# Values estimated by a neural network for materials that may not exist

We ran ML-r2SCAN on Sn₂AuSc (11-20) (P-3m1) and found that its E_vac − E_F is 4.31 eV.

We ran ML-r2SCAN on Sn₂NiCa (001) (Cmcm) and found that its E_vac − E_F is 4.07 eV.

When Ga₄Pt₃ (310) (Pnma) is calculated with ML-r2SCAN, the E_vac − E_F is 4.53 eV.

When the (10-1) surface of Pd5Ge (C2/m) is calculated with ML-r2SCAN, the E_vac − E_F is 4.86 eV.

We ran ML-r2SCAN on the (110) surface of AuAs2 (Fm-3m) and found that its E_vac − E_F is 4.78 eV.

When IrRu₃V₄ (001) (Pmmm) is calculated with ML-r2SCAN, the E_vac − E_F is 4.38 eV.

We ran ML-r2SCAN on Sn₃GaIr₄Sr₂ (112) (P-4m2) and found that its E_vac − E_F is 3.86 eV.

When GaZr₅ (110) (Cmmm) is calculated with ML-r2SCAN, the E_vac − E_F is 3.61 eV.

We ran ML-r2SCAN on Al₃Co₂ (11-20) (R-3c) and found that its E_vac − E_F is 4.58 eV.

We ran ML-r2SCAN on Pt₂MgBa₃O₉ (0001) (P-3m1) and found that its E_vac − E_F is 3.89 eV.

We ran ML-r2SCAN on the (10-17) surface of Mn6Mg (R-3m) and found that its E_vac − E_F is 3.81 eV.

When La₃Si₇ (010) (Cmmm) is calculated with ML-r2SCAN, the E_vac − E_F is 3.98 eV.

We ran ML-r2SCAN on Al₂Au₅Ge (101) (P4/nmm) and found that its E_vac − E_F is 4.68 eV.

We ran ML-r2SCAN on Cu₃Fe₂Ga₃In₂Cr₂ (100) (F-43m) and found that its E_vac − E_F is 4.28 eV.

We ran ML-r2SCAN on CrCaAs (101) (P4/nmm) and found that its E_vac − E_F is 3.30 eV.

When FeMnY (20-1) (C2/m) is calculated with ML-r2SCAN, the E_vac − E_F is 2.87 eV.